These calculated values have been blurred a little, so none is exact.

Modelling In2Se3-tet on PtSSe (remark: this method failed a lab check: barrier for holes) with approximate r2SCAN+rVV10 with HSE06 band edges, one finds that the valence band offset (PtSSe relative to In2Se3-tet) is -0.6 eV.
This section concerns the 2D heterostructure ZrSe2/PtSTe (remark: unreliable, as it has next to no gap; this method failed a lab check: barrier for holes), whose valence band offset (PtSTe relative to ZrSe2) in approximate r2SCAN+rVV10 with HSE06 band edges is 0.6 eV.
Approximate r2SCAN+rVV10 with HSE06 band edges puts the valence band offset (SbI3 relative to MoS2) for the 2D heterostructure MoS2/SbI3 (remark: this method failed a lab check: barrier for holes) at -0.59 eV.
Based on approximate r2SCAN+rVV10 with HSE06 band edges, the valence band offset (HfNBr relative to MoSe2) for the 2D heterostructure MoSe2/HfNBr (remark: this method failed a lab check: barrier for holes) is estimated at -1.61 eV.
The valence band offset (Mo0.75W0.25Te2 relative to PtSeS) obtained with approximate r2SCAN+rVV10 with HSE06 band edges for the 2D heterostructure PtSeS/Mo0.75W0.25Te2 (remark: this method failed a lab check: barrier for holes) is about 1.9 eV.
Modelling the 2D heterostructure MgAl2S4/ZrS3 (remark: this method failed a lab check: barrier for holes) with approximate r2SCAN+rVV10 with HSE06 band edges, one finds that the valence band offset (ZrS3 relative to MgAl2S4) is -0.50 eV.
Property: valence band offset (GaS relative to CH); system: the 2D heterostructure CH/GaS (remark: this method failed a lab check: barrier for holes); approximate r2SCAN+rVV10 with HSE06 band edges value: about -1.22 eV.
